# Estimates from a network trained on simulations for materials that may not exist (not calculations)

| Formula | Symmetry | System | Theory | Remark | Result |
|---|---|---|---|---|---|
| AlGa3P4 | #215 | point defect Mg_Al | an ML model of the study of a defect (r2SCAN, against HSE06's band edges) | further charges may be stable | E_form (mid-gap Fermi level, growth conditions favoring the defect) 0.5 eV |
| Cd4MgS5 | #82 | point defect H_i, at the defect's most favorable μ limit | ML-r2SCAN+rVV10 with HSE06 band edges | further charges may be stable | formation energy with the Fermi level at midgap 1.4 eV |
| CdHgTe2 | #31 | point defect C_Te, at the defect's most favorable μ limit | ML-r2SCAN+rVV10 with HSE06 band edges | further charges may be stable | formation energy with the Fermi level at midgap 4.7 eV |
| AlInAg2Se4 | #82 | point defect Si_Al, at the defect's most favorable μ limit | ML-r2SCAN+rVV10 with HSE06 band edges | further charges may be stable | formation energy with the Fermi level at midgap 0.4 eV |
| Rb2Y6PbSe3S8 | Immm | interstitial S, in the growth that favours it most | ML-r2SCAN with HSE06 band edges | further charges may be stable | formation energy with the Fermi level at midgap 0.9 eV |
| TbKS2 | #166 | point defect N_S, at the defect's most favorable μ limit | ML-r2SCAN+rVV10 with HSE06 band edges | further charges may be stable | formation energy with the Fermi level at midgap 1.5 eV |
| GaZn3AgS5 | #1 | point defect N_S | an ML model of the study of a defect (r2SCAN, against HSE06's band edges) | further charges may be stable | E_form (mid-gap Fermi level, growth conditions favoring the defect) 2.3 eV |
| InGeAs | #44 | point defect C_As, at the defect's most favorable μ limit | ML-r2SCAN+rVV10 with HSE06 band edges | further charges may be stable | formation energy with the Fermi level at midgap 2.5 eV |